Neural-network predictions for possibly hypothetical materials (not simulated directly)

Sn₂PbBaSe₄ [P2/m, no. 10], (31-1) surface plane | ML-r2SCAN+rVV10 | surface formation energy 0.3 J/m2
Fm-3m CaS (100) deposited on I-42d CuInS₂ (110) | ML-r2SCAN+rVV10 (remark: this method failed a lab check) | work of interfacial separation 0.6 J/m2
MoTi₄N₄ [I4/m, no. 87] | ML-r2SCAN | predicted electronic band gap 0.0 eV
PdTb₁₆P₁₅ [Im-3m, no. 229], (411) surface plane | ML-r2SCAN | surface formation energy 1.1 J/m2